Compound & Space group & Method & Permittivity at 633 nm (ε2) \\
\hline
Zn3Ag2Si2 & C2/m & ML-r2SCAN & 28.6 \\